Predictions of a model fitted to DFT for real and hypothetical materials:

At the ML-HSE06 + spin-orbit coupling level, In0.6875Al0.3125As0.4375P0.5625/GaAs0.75Sb0.25 on In0.8125Ga0.1875P(001) (remark: this method failed a lab check) shows a hole barrier from the first layer into the second of -0.62 eV.
At the ML-HSE06 + spin-orbit coupling level, the GaP0.5As0.5/In0.1875Al0.5Ga0.3125As0.375P0.625 heterojunction on a (110) GaAs substrate (remark: this method failed a lab check) shows a hole barrier from the first layer into the second of 0.36 eV.
According to ML-HSE06 + spin-orbit coupling, the Cd0.9375Zn0.0625Te/Mg0.125Cd0.875Te heterojunction on a (110) GaSb substrate (remark: this method failed a lab check) has a hole barrier from the first layer into the second of 0.09 eV.
According to ML-HSE06 + spin-orbit coupling, In0.4375Ga0.5625As/In0.1875Al0.8125As0.8125Sb0.1875 on InP(001) (remark: this method failed a lab check) has a hole barrier from the first layer into the second of 0.20 eV.
According to ML-HSE06 + spin-orbit coupling, the magnesium sulfide/gallium phosphide heterojunction on a (001) GaSb substrate (remark: this method failed a lab check) has a hole barrier from the first layer into the second of -1.98 eV.
According to ML-HSE06 + spin-orbit coupling, the Ga0.8125In0.1875As/Zn0.875Hg0.125Se heterojunction on a (001) InAs substrate (remark: this method failed a lab check) has a hole barrier from the first layer into the second of 0.65 eV.
At the ML-HSE06 + spin-orbit coupling level, the In0.0625Al0.0625Ga0.875N/Al0.875In0.125N heterojunction on a (0001) AlN substrate (remark: this method failed a lab check) shows a hole barrier from the first layer into the second of 0.56 eV.
According to ML-HSE06 + spin-orbit coupling, the Ga0.875In0.125P/GaP0.8125As0.1875 heterojunction on a (001) GaAs substrate (remark: this method failed a lab check) has a hole barrier from the first layer into the second of -0.11 eV.
According to ML-HSE06 + spin-orbit coupling, the Ga0.25Al0.75Sb/Al0.125In0.875As heterojunction on a (001) GaAs substrate (remark: this method failed a lab check) has a hole barrier from the first layer into the second of 0.61 eV.
According to ML-HSE06 + spin-orbit coupling, the Cd0.9375Zn0.0625Te/Ga0.4375Al0.5625Sb heterojunction on a (001) CdSe0.3125Te0.6875 substrate (remark: this method failed a lab check) has a hole barrier from the first layer into the second of -0.57 eV.
According to ML-HSE06 + spin-orbit coupling, the Cd0.875Zn0.125Se/Al0.75Ga0.25As0.4375Sb0.5625 heterojunction on a (001) InP substrate (remark: this method failed a lab check) has a hole barrier from the first layer into the second of -1.01 eV.
According to ML-HSE06 + spin-orbit coupling, In0.0625Al0.9375N/In0.125Al0.875N on GaN(0001) (remark: this method failed a lab check) has a hole barrier from the first layer into the second of -0.10 eV.
According to ML-HSE06 + spin-orbit coupling, the Cd0.75Zn0.25Se/Hg0.0625Cd0.9375S0.125Se0.5625Te0.3125 heterojunction on a (110) ZnTe substrate (remark: this method failed a lab check) has a hole barrier from the first layer into the second of -0.42 eV.
According to ML-HSE06 + spin-orbit coupling, the germanium/In0.1875Ga0.8125As0.3125P0.6875 heterojunction on a (001) InP substrate (remark: this method failed a lab check) has a hole barrier from the first layer into the second of 0.67 eV.
At the ML-HSE06 + spin-orbit coupling level, the Ga0.25Al0.75N/In0.125Al0.375Ga0.5N heterojunction on a (0001) ZnO substrate (remark: this method failed a lab check) shows a hole barrier from the first layer into the second of -0.20 eV.
According to ML-HSE06 + spin-orbit coupling, In0.25Al0.125Ga0.625As/Al0.5Ga0.5As0.5625Sb0.4375 on GaAs(001) (remark: this method failed a lab check) has a hole barrier from the first layer into the second of -0.35 eV.